Ag4SnTe5 in I4/m, tetragonal, neutral Ag vacancy, silver chemical potential at its upper limit by ML-r2SCAN+rVV10 -> formation energy E_f 0.55 eV
Mg5Pd3 in Im-3m, cubic, neutral Mg vacancy, magnesium chemical potential at its upper limit by ML-r2SCAN -> formation energy E_f 1.48 eV
Ti3GeC2 in P63/mmc, hexagonal, neutral Ti vacancy, titanium chemical potential at its upper limit by ML-r2SCAN -> formation energy E_f 5.14 eV
HfNiC2 in R-3m, rhombohedral, neutral C vacancy, carbon chemical potential at its upper limit by ML-r2SCAN -> formation energy E_f 0.18 eV
MgBeS2 in Pna21, orthorhombic, neutral S vacancy, sulfur chemical potential at its upper limit by ML-r2SCAN+rVV10 -> formation energy E_f 4.89 eV
SrY4N5 in R-3m, rhombohedral, neutral N vacancy, nitrogen chemical potential at its upper limit by ML-r2SCAN -> formation energy E_f -0.24 eV
Li3AgS2 in Ibam, neutral Ag vacancy, Ag-rich by ML-r2SCAN+rVV10 -> formation energy E_f 1.20 eV
Pd2As2O7 in C2/m, monoclinic, neutral O vacancy, oxygen chemical potential at its upper limit by ML-r2SCAN -> formation energy E_f 1.58 eV
LaCo2AsN in Cmcm, neutral Co vacancy, Co-rich by ML-r2SCAN -> formation energy E_f 0.32 eV
Sr24CoIr7O48 in P-1, neutral Sr vacancy, Sr-rich by ML-r2SCAN -> formation energy E_f 7.34 eV
iridium (Ir) in Fm-3m, cubic, neutral vacancy, iridium chemical potential at its upper limit by ML-r2SCAN -> formation energy E_f 1.88 eV
Hf4Sc6Si5Os9W6 in Cm, monoclinic, neutral Si vacancy, silicon chemical potential at its upper limit by ML-r2SCAN -> formation energy E_f 4.16 eV
Hf4Al5 in I4/mmm, neutral Al vacancy, Al-rich by ML-r2SCAN -> formation energy E_f 2.05 eV
Zr3MoN5 in P-1, triclinic, neutral N vacancy, nitrogen chemical potential at its upper limit by ML-r2SCAN -> formation energy E_f 2.51 eV
Ba5Hg3O in P4/mmm, tetragonal, neutral O vacancy, oxygen chemical potential at its upper limit by ML-r2SCAN -> formation energy E_f 5.40 eV
CaSnSi4O10 in P4/ncc, tetragonal, neutral O vacancy, oxygen chemical potential at its upper limit by ML-r2SCAN -> formation energy E_f 5.54 eV
VPdTe5 in Cmcm, orthorhombic, neutral Te vacancy, tellurium chemical potential at its upper limit by ML-r2SCAN+rVV10 -> formation energy E_f 1.19 eV
Ti3N4 in Pnma, neutral N vacancy, N-rich by ML-r2SCAN -> formation energy E_f 1.40 eV
Fr2SnO3 in Cmcm, orthorhombic, neutral O vacancy, oxygen chemical potential at its upper limit by ML-r2SCAN -> formation energy E_f 3.27 eV
Ba3Fe2O6 in I4/mmm, tetragonal, neutral O vacancy, oxygen chemical potential at its upper limit by ML-r2SCAN -> formation energy E_f 4.02 eV
HgIn4Se3 in P2/c, neutral Se vacancy, Se-rich by ML-r2SCAN+rVV10 -> formation energy E_f 1.85 eV
NiRh2Zn3 in P4/mmm, neutral Rh vacancy, Rh-rich by ML-r2SCAN -> formation energy E_f 1.09 eV
HfWO4 in I41md, tetragonal, neutral O vacancy, oxygen chemical potential at its upper limit by ML-r2SCAN -> formation energy E_f 6.10 eV
Ni3CoO7 in P-1, triclinic, neutral O vacancy, oxygen chemical potential at its upper limit by ML-r2SCAN -> formation energy E_f 1.44 eV
HfO(CO3) in Pbca, orthorhombic, neutral O vacancy, oxygen chemical potential at its upper limit by ML-r2SCAN -> formation energy E_f 4.41 eV
HfCrGe2 in Pbam, neutral Ge vacancy, Ge-rich by ML-r2SCAN -> formation energy E_f 1.65 eV
Sr4P2Se in Fd-3m, cubic, neutral Se vacancy, selenium chemical potential at its upper limit by ML-r2SCAN+rVV10 -> formation energy E_f 4.80 eV
Hf4CrHg in P4/mmm, tetragonal, neutral Hg vacancy, mercury chemical potential at its upper limit by ML-r2SCAN+rVV10 -> formation energy E_f 2.02 eV
BiAs3O9 in P-3m1, trigonal, neutral O vacancy, oxygen chemical potential at its upper limit by ML-r2SCAN -> formation energy E_f 2.88 eV
Sc2V3Ge4 in P21/c, monoclinic, neutral vanadium vacancy, vanadium chemical potential at its upper limit by ML-r2SCAN -> formation energy E_f 2.11 eV
SrCdOS in P63mc, neutral O vacancy, O-rich by ML-r2SCAN -> formation energy E_f 3.88 eV
osmium(IV) fluoride (OsF4) in Fdd2, orthorhombic, neutral F vacancy, fluorine chemical potential at its upper limit by ML-r2SCAN -> formation energy E_f 3.61 eV